Estimates, from a fitted model

# ML-estimated Debye temperature θ_D [K]; ML-estimated incompressibility [GPa]; ML-estimated room-temperature thermal conductivity [W/mK]; ML-estimated highest Γ-point phonon frequency [cm⁻¹]
Mo5P0.5B2.5 (#140) 520 293 23.6 616
Ge2S5Se3Si2 240 24.7 2.36 528
SSnZr 360 110 20.1 295
Ni0.85V1.8Nb0.2Se4 270 82 2.25 308
Cs2HgSe4Si 120 17.0 0.394 470
Ge3PrRh 300 101 18.9 273
Te0.9S0.1 150 20.0 1.25 221
O4RhCa2 430 141 3.65 659
Cu4PZr 340 143 16.8 354
FeOSe2Y 250 68 1.95 478
Cl2O7Ti2 300 28.0 2.19 1050
As4CdIn4S 230 58 4.82 293
K0.85Tl0.15 97 4.86 27.7 127
Sr0.85Li0.15MnO3 480 128 2.33 719
Al9Co2V 510 118 11.2 421
NbNiP 470 213 8.1 446
ClPd 170 35.2 5.7 324
Ti2.94Zr0.06AlCN 720 188 20.1 660
SrCo2Ga9 320 80 31.8 291
C2DyO2 350 94 5.8 2103
Mn0.6Pd0.4Nb3S6 320 84 2.73 428
Gd4NiSc 180 44.3 2.09 177
AlCo3N 500 210 17.5 584
SrCu13 320 113 106 260